Output of a DFT surrogate (not calculations)

According to ML-r2SCAN with HSE06's shift, non-crystalline Sb-Ge-Te (34 at.% Ge and 28 at.% Te, balance Sb) (remark: a learned potential made the glass; this method failed a lab check) has a predicted Tauc gap of 0.27 eV. According to ML-r²SCAN, a dilute Al impurity in Ir (space group Fm-3m) has a heat of solution from its element of -1.69 eV. According to ML-HSE, non-crystalline S-Si-Ge (10 at.% Si and 6 at.% Ge, balance S) (remark: a learned potential made the glass) has a predicted gap without tail states of 3.32 eV. At the ML-HSE06+SOC level, Hg0.6875Cd0.0625Mg0.25S0.6875Te0.3125/GaAs0.4375Sb0.5625 on GaSb(001) (remark: this method failed a lab check) shows an electron barrier from the first layer into the second of 0.47 eV. According to ML-HSE, Zn₂Lu₂O₅ (space group Pnnm) has a predicted band gap of 3.70 eV. According to ML-r²SCAN, non-crystalline aluminum tantalum scandium silicon oxide (Ta/(Al+Ta+Sc+Si) = 0.3, Sc/(Al+Ta+Sc+Si) = 0.15, Si/(Al+Ta+Sc+Si) = 0.04) (remark: a learned potential made the glass) has a formation energy of -3.13 eV/atom. At the ML-r2SCAN+rVV10 level, non-crystalline zirconium aluminum tantalum oxide (Al/(Zr+Al+Ta) = 0.36, Ta/(Zr+Al+Ta) = 0.09) (remark: a learned potential made the glass) shows a density of 5.14 g/cm³. At the ML-r2SCAN with HSE06 band edges level, Mg replacing Si (MgSi) in AlKSi₂O₆ (space group Pbca) (remark: further charges may be stable) shows a transition level above valence band (0/-1) of 2.04 eV. At the ML-r2SCAN with HSE06 band edges level, a Ni₃Sn₄/zinc sulfide (110) stack (remark: this method failed a lab check) shows an electron barrier of 1.58 eV. At the ML-HSE06, on the structure from r2SCANh level, Yb₃Ba₂B₇O₁₇ (space group C2) shows an electronic permittivity in HSE06 of 2.84. According to ML-r2SCAN+rVV10, a strontium(0001)/hexagonal carbon(0001) junction (remark: this method failed a lab check) has a work of separation of 1.01 J/m². According to ML-r²SCAN, Ir₂FeCa₃ (space group Cmmm) has a plasma frequency of 2.96 eV. According to ML-r²SCAN, ZnInRuSO8 (space group P-1) has a mean electron mass of 8.9 electron masses. According to ML-r²SCAN, an AgCu₂Mg(11-20) slab (space group P3m1) has a surface energy of 1.13 J/m². At the ML-r²SCAN level, non-crystalline silicon aluminum tantalum oxide (Al/(Si+Al+Ta) = 0.41, Ta/(Si+Al+Ta) = 0.06) (remark: a learned potential made the glass) shows a formation energy of -2.97 eV/atom. According to ML-HSE06+SOC, the indium phosphide/GaAs₁₋ₓPₓ (x = 0.125) interface, coherently strained to (001)-oriented InP (remark: this method failed a lab check) has a hole barrier from the first layer into the second of -0.58 eV. According to ML-r²SCAN, YBiAs₂O₈ (space group I-4m2) (at T = 300 K) has an isotopically pure lattice thermal conductivity of 5.0 W/(m K). According to ML-r2SCAN+rVV10, HgNaFrSe₂ (space group Cmme) has a mean electron mass of 0.38 electron masses. At the ML-r2SCAN+rVV10 with HSE06 band edges level, palladium disulfide monolayer contacted by zirconium silicon telluride (remark: this method failed a lab check) shows an electron barrier of 0.93 eV. At the ML-r²SCAN level, a CoV electrode on zirconia (remark: a learned potential made the glass) shows a unrelaxed work of separation of 3.02 J/m². According to ML-r²SCAN, Ni₃Tl₄O₉ (space group P1) has an electronic permittivity by r2SCAN of 8.6. According to an ML model of a dielectric-dependent hybrid+SOC, the barium titanate/lanthanum scandate interface, coherently strained to (001)-oriented PbSnO₃ (remark: this method failed a lab check) has an electron barrier from the first layer into the second of 2.74 eV. According to ML-r²SCAN, La₂ON (space group P-3m1) has a predicted band gap of 0.00 eV. According to ML-r²SCAN, an Os₃Mg electrode on silica (remark: a learned potential made the glass) has a unrelaxed work of separation of 1.49 J/m². According to ML-r²SCAN, CrW₄V₄ (space group I4/mmm) has an energy of formation of -0.01 eV per atom. At the ML-r²SCAN level, a LaOF(001) slab (space group P4/nmm) (from the bulk band edges) shows an ionization potential of 6.79 eV. According to ML-r²SCAN, a BiGdO₂(0001) slab (space group R-3m) has a work function of 3.50 eV. According to ML-r2SCAN+rVV10, W₂CuNdO₈ (space group P-1) has a mean electron mass of 2.20 electron masses. According to ML-r2SCAN+rVV10, a two-layer CaHI slab (remark: this method failed a lab check) has a work of separation of 0.229 J/m². At the ML-r2SCAN+rVV10 with HSE06 band edges level, zabuyelite-structured lithium carbonate (001) covered by gold(001) shows an electron barrier of 4.46 eV. At the ML-r²SCAN level, Mg8Cu2Au (space group C2/m) shows a bulk modulus of 55 GPa. At the ML-r²SCAN level, the C–V antisite pair in V₆Sc₉C₁₄ (space group C2/m) (charge: 0) shows an energy to exchange two nearby atoms of 5.08 eV.